Output of a DFT surrogate for known or invented materials (not first-principles results):

At the ML-r2SCAN+U level, Na9Tl3NiCo7W6O32 (space group P1) shows a predicted Eg (direct) of 1.58 eV. At the ML-HSE level, Ba3TbYS6 (space group R-3c) (remark: 4f levels left out) shows a predicted Eg (direct) of 3.34 eV.